Estimates from a network trained on simulations for real and hypothetical materials (not calculations)

1. Cu(111) on ZrO<sub>2</sub>(111) (baddeleyite type): ML-r2SCAN+rVV10 with HSE06 band edges Φ<sub>Bn</sub> 1.4 eV